Machine-learning estimates for possibly hypothetical materials (not simulated directly)

compound & symmetry & case & theory & remark & result \\
\hline
RbSmO$_2$ & R$\bar{3}$m & V$_{Rb}$, in the growth that favours it most & ML-r²SCAN with HSE06 band edges & further charges may be stable & ΔH$_f$ (E$_F$ = E$_{VBM}$ + E$_g$/2) -0.31 eV \\
KLaBi4S8 & Cmc21 & Pd on S's site, in the growth that favours it most & ML-r²SCAN with HSE06 band edges & further charges may be stable & ΔH$_f$ (E$_F$ = E$_{VBM}$ + E$_g$/2) 1.40 eV \\
Li$_2$BeSiS$_4$ & I$\bar{4}$2m & V$_{Be}$, in the growth that favours it most & ML-r²SCAN with HSE06 band edges & further charges may be stable & ΔH$_f$ (E$_F$ = E$_{VBM}$ + E$_g$/2) 1.03 eV \\
HgGa$_4$As$_4$Se & R3m & H$_{i}$, in the growth that favours it most & ML-r²SCAN+rVV10 with HSE06 band edges & further charges may be stable & ΔH$_f$ (E$_F$ = E$_{VBM}$ + E$_g$/2) 1.54 eV \\
Zn$_2$OSe & Cm & F$_{Se}$, in the growth that favours it most & ML-r²SCAN+rVV10 with HSE06 band edges & further charges may be stable & ΔH$_f$ (E$_F$ = E$_{VBM}$ + E$_g$/2) 0.11 eV \\
InGaSb2 & I-42d & C on Sb's site, in the growth that favours it most & ML-r²SCAN+rVV10 with HSE06 band edges & further charges may be stable & ΔH$_f$ (E$_F$ = E$_{VBM}$ + E$_g$/2) 2.37 eV \\
MgInGeAs$_3$ & Cm & In$_{Mg}$, in the growth that favours it most & ML-r²SCAN+rVV10 with HSE06 band edges & further charges may be stable & ΔH$_f$ (E$_F$ = E$_{VBM}$ + E$_g$/2) -0.16 eV \\
GeSeCl$_2$ & Pnna & Bi$_{Ge}$ & an ML model of the study of a defect (r²SCAN+rVV10, against HSE06's band edges, with one trapped carrier's self-interaction removed) & further charges may be stable & defect formation energy (DFE) with E$_F$ at the center of the band gap, under defect-favoring growth conditions 1.52 eV \\
Sr$_2$PO$_3$N & Pnma & H$_{i}$, in the growth that favours it most & ML-r²SCAN with HSE06 band edges & further charges may be stable & ΔH$_f$ (E$_F$ = E$_{VBM}$ + E$_g$/2) 1.48 eV \\
Cu2Ga2SeS3 & C2 & Mg on Ga's site, in the growth that favours it most & ML-r²SCAN with HSE06 band edges & further charges may be stable & ΔH$_f$ (E$_F$ = E$_{VBM}$ + E$_g$/2) 0.12 eV \\
Zn4SeS3 & R3m & F on S's site, in the growth that favours it most & ML-r²SCAN with HSE06 band edges & further charges may be stable & ΔH$_f$ (E$_F$ = E$_{VBM}$ + E$_g$/2) 1.16 eV \\
silver aluminium selenide & I$\bar{4}$2d & Al$_{Se}$, in the growth that favours it most & ML-r²SCAN+rVV10 with HSE06 band edges & further charges may be stable & ΔH$_f$ (E$_F$ = E$_{VBM}$ + E$_g$/2) 4.43 eV \\
Ca$_3$SiSe & Pm$\bar{3}$m & As$_{Se}$ & an ML model of the study of a defect (r²SCAN, against HSE06's band edges) & further charges may be stable & defect formation energy (DFE) with E$_F$ at the center of the band gap, under defect-favoring growth conditions -0.03 eV \\
zinc diphosphide & P2$_1$/c & Mg$_{i}$ & an ML model of the study of a defect (r²SCAN, against HSE06's band edges) & further charges may be stable & defect formation energy (DFE) with E$_F$ at the center of the band gap, under defect-favoring growth conditions 2.41 eV \\
1:2 ordered perovskite barium zinc tantalate & - & Ta$_{Zn}$, in the growth that favours it most & ML-r²SCAN with HSE06 band edges & further charges may be stable & ΔH$_f$ (E$_F$ = E$_{VBM}$ + E$_g$/2) -2.59 eV \\
CdSnAsP & I2$_1$2$_1$2$_1$ & V$_{As}$, in the growth that favours it most & ML-r²SCAN with HSE06 band edges & further charges may be stable & ΔH$_f$ (E$_F$ = E$_{VBM}$ + E$_g$/2) 1.39 eV \\
Hf$_2$(CN$_2$)N$_2$ & P$\bar{3}$m1 & Pt$_{Hf}$ & an ML model of the study of a defect (r²SCAN, against HSE06's band edges) & further charges may be stable & defect formation energy (DFE) with E$_F$ at the center of the band gap, under defect-favoring growth conditions 4.21 eV \\
yttrium oxyfluoride & P4/nmm & Y$_{i}$, in the growth that favours it most & ML-r²SCAN with HSE06 band edges & further charges may be stable & ΔH$_f$ (E$_F$ = E$_{VBM}$ + E$_g$/2) 2.03 eV \\
hafnia & Pca2$_1$ & Hf$_{i}$, in the growth that favours it most & ML-r²SCAN with HSE06 band edges & further charges may be stable & ΔH$_f$ (E$_F$ = E$_{VBM}$ + E$_g$/2) 2.64 eV \\
Dy$_2$Se$_2$S & Immm & Au$_{i}$ & an ML model of the study of a defect (r²SCAN+rVV10, against HSE06's band edges) & further charges may be stable & defect formation energy (DFE) with E$_F$ at the center of the band gap, under defect-favoring growth conditions 0.60 eV \\
perovskite lanthanum lutetium oxide & - & Zr$_{Lu}$, in the growth that favours it most & ML-r²SCAN with HSE06 band edges & further charges may be stable & ΔH$_f$ (E$_F$ = E$_{VBM}$ + E$_g$/2) -1.21 eV \\
PtIn$_6$Ge$_2$O$_9$ & Fm$\bar{3}$m & Cl$_{O}$, in the growth that favours it most & ML-r²SCAN with HSE06 band edges & further charges may be stable & ΔH$_f$ (E$_F$ = E$_{VBM}$ + E$_g$/2) 1.00 eV \\
BaSb2O6 & P-31m & Si on Sb's site, in the growth that favours it most & ML-r²SCAN with HSE06 band edges & further charges may be stable & ΔH$_f$ (E$_F$ = E$_{VBM}$ + E$_g$/2) 2.20 eV \\
ordered CuGa$_{0.5}$Al$_{0.5}$SeS & C2 & F$_{Se}$, in the growth that favours it most & ML-r²SCAN with HSE06 band edges & further charges may be stable & ΔH$_f$ (E$_F$ = E$_{VBM}$ + E$_g$/2) 2.06 eV \\
Sc$_2$TeSe$_2$ & Immm & Os$_{Se}$, in the growth that favours it most & ML-r²SCAN+rVV10 with HSE06 band edges & further charges may be stable & ΔH$_f$ (E$_F$ = E$_{VBM}$ + E$_g$/2) 3.02 eV \\
Si2ON2 & Cmc21 & Al on Si's site & an ML model of the study of a defect (r²SCAN, against HSE06's band edges, with one trapped carrier's self-interaction removed) & further charges may be stable & defect formation energy (DFE) with E$_F$ at the center of the band gap, under defect-favoring growth conditions 0.53 eV \\
ordered Cd$_{0.5}$Hg$_{0.5}$Te & P$\bar{4}$m2 & Cd$_{Hg}$, in the growth that favours it most & ML-r²SCAN+rVV10 with HSE06 band edges & further charges may be stable & ΔH$_f$ (E$_F$ = E$_{VBM}$ + E$_g$/2) -0.05 eV \\
K3LaAs2 & Ibam & interstitial Co & an ML model of the study of a defect (r²SCAN+rVV10, against HSE06's band edges) & further charges may be stable & defect formation energy (DFE) with E$_F$ at the center of the band gap, under defect-favoring growth conditions 1.55 eV \\
KCeVO$_5$ & C2/c & vanadium self-interstitial, in the growth that favours it most & ML-r²SCAN with HSE06 band edges & further charges may be stable & ΔH$_f$ (E$_F$ = E$_{VBM}$ + E$_g$/2) 0.20 eV \\
Sr3Ce2HfAs6 & C2/m & Ce vacancy, in the growth that favours it most & ML-r²SCAN with HSE06 band edges & further charges may be stable & ΔH$_f$ (E$_F$ = E$_{VBM}$ + E$_g$/2) 2.90 eV \\
Bi$_2$TeS$_2$ & R3m & V$_{Te}$, in the growth that favours it most & ML-r²SCAN+rVV10 with HSE06 band edges & further charges may be stable & ΔH$_f$ (E$_F$ = E$_{VBM}$ + E$_g$/2) 0.57 eV \\
germanium carbide & Imm2 & Ir$_{Ge}$ & an ML model of the study of a defect (r²SCAN, against HSE06's band edges, with one trapped carrier's self-interaction removed) & further charges may be stable & defect formation energy (DFE) with E$_F$ at the center of the band gap, under defect-favoring growth conditions 4.08 eV \\